Estimated by a model fitted to DFT

ML-estimated r2SCAN+rVV10 predicts that Nb$_4$AlC$_3$(0001) (P6$_3$/mmc) covered by B$_{13}$C$_2$(0001) (R-3m) has an ideal work of separation of 5.18 J/m2.
ML-estimated r2SCAN+rVV10 predicts that potassium lanthanum sulfide (0001) (R-3m) covered by zinc telluride (111)A (F-43m) has an ideal work of separation of 0.28 J/m2.